Surrogate-model predictions

When the Mn_Ga-Naᵢ associate in hexagonal GaN is calculated with ML-HSE06, the complex binding energy (neutral pair from neutral constituents, isolated defects minus complex) is 2.27 eV.
When the Te_Si-Cuᵢ associate in 4H-SiC [P6₃mc, #186] is calculated with ML-predicted HSE06, the complex binding energy (EF at the VBM, isolated defects minus complex) is -0.87 eV.
We ran ML-HSE06 on a P-on-N substitution neighboring a vanadium interstitial in hexagonal BN and found that its complex binding energy (EF at midgap, isolated defects minus complex) is 1.07 eV.
When the Al_La-As_La associate in hexagonal La₂O₃ [P3̄m1, #164] is calculated with ML-estimated HSE06, the complex binding energy (Al_La⁻ + As_La⁴⁻ -> (Al_La-As_La)⁵⁻, isolated defects minus complex) is 0.11 eV.
When a W-on-Ca substitution neighboring a vanadium interstitial in fluorite CaF₂ is calculated with ML-HSE06, the complex binding energy (neutral pair from neutral constituents, isolated defects minus complex) is 1.94 eV.
When Hf on Ga's site next to interstitial Cu in β-Ga2O3 [C2/m] is calculated with ML-predicted HSE06, the complex binding energy (EF at midgap, isolated defects minus complex) is -0.28 eV.
We ran estimated HSE06 on the La_Al-Se_O associate in α-Al₂O₃ and found that its complex binding energy (La_Al⁰ + Se_O²⁺ -> (La_Al-Se_O)²⁺, isolated defects minus complex) is 1.27 eV.
We ran surrogate HSE06 on Be on Ge's site next to Sn on Ge's site in diamond-cubic Ge [Fd-3m] and found that its complex binding energy (neutral pair from neutral constituents, isolated defects minus complex) is 0.01 eV.
We ran ML-HSE06 on the C_Si-Nb_Si associate in α-quartz SiO₂ and found that its complex binding energy (EF at the CBM, isolated defects minus complex) is 1.28 eV.
When the N_Si-S_Ge associate in zinc-blende Si₀.₅Ge₀.₅ [F4̄3m, #216] (an ordered alloy) is calculated with surrogate HSE06, the complex binding energy (N_Si⁻ + S_Ge⁺ -> (N_Si-S_Ge)⁰, isolated defects minus complex) is 2.06 eV.
We ran surrogate HSE06 on the Nb_Si-O_N associate in sinoite (Si₂N₂O) and found that its complex binding energy (neutral pair from neutral constituents, isolated defects minus complex) is 2.56 eV.
When the Ba_Zr-C_O associate in monoclinic ZrO₂ is calculated with ML-estimated HSE06, the complex binding energy (Ba_Zr²⁻ + C_O⁰ -> (Ba_Zr-C_O)²⁻, isolated defects minus complex) is 1.13 eV.
When the Ti_Si-Mnᵢ associate in beta-Si₃N₄ [P6₃/m, #176] is calculated with ML-estimated HSE06, the complex binding energy (Ti_Si⁻ + Mnᵢ⁰ -> (Ti_Si-Mnᵢ)⁻, isolated defects minus complex) is 0.89 eV.
When the Coᵢ-Cuᵢ associate in c-Si is calculated with estimated HSE06, the complex binding energy (Coᵢ⁺ + Cuᵢ⁺ -> (Coᵢ-Cuᵢ)²⁺, isolated defects minus complex) is -0.18 eV.
We ran surrogate HSE06 on the Sn_Al-Ti_Al associate in wurtzite AlN [P6₃mc, #186] and found that its complex binding energy (EF at midgap, isolated defects minus complex) is -0.53 eV.
When the B_Ti-Ga_O associate in anatase (TiO₂) is calculated with ML-predicted HSE06, the complex binding energy (B_Ti⁻ + Ga_O⁰ -> (B_Ti-Ga_O)⁻, isolated defects minus complex) is 1.46 eV.